# Learned estimates of DFT results for materials that may not exist

ML-r²SCAN predicts that Fe8As4RuW3C4 in #38 has a bulk modulus of 168 GPa. ML-HSE06 + spin-orbit coupling gives an InGaAs (12.5% In)/AlGaAs (56.25% Al) heterostructure, (001) orientation, at the in-plane lattice constant of In0.25Al0.75As (remark: this method failed a lab check) a hole barrier from the first layer into the second of 0.29 eV. ML-r2SCAN+rVV10 predicts that a (100) slab of ordered Mg0.5Zn0.5O in #33 has an ionization potential of 5.86 eV. ML-r2SCAN+rVV10 gives RbTbScI6 in #5 a formation energy of -1.56 eV/atom. ML-r2SCAN+rVV10 with HSE06 band edges gives the Ru2Si(001) (Pnma)/RbTmS2(0001) (R-3m) interface (remark: this method failed a lab check; 4f levels left out) an electron barrier of 2.98 eV. ML-r²SCAN predicts that Al2O3 covered by Zn3Nb, interfacial oxygen 4.5 nm⁻² (remark: a learned potential made the glass) has a unrelaxed work of separation of 2.36 J/m². ML-r2SCAN with hybrid band edges predicts that 4H-SiC covered by B0.5Pr0.5O1.29N0.14 (remark: a learned potential made the glass; this method failed a lab check; 4f levels left out) has an electron barrier of 1.09 eV. ML-r²SCAN gives amorphous Ti42Al29La29 oxide (remark: a learned potential made the glass) a static dielectric constant of 20.1.